1. Ag(111) (Fm-3m)/NiF₂(101) (P4₂/mnm): ML-r2SCAN+rVV10 with HSE06 band edges (remark: this method failed a lab check) n-type Schottky barrier height 2.36 eV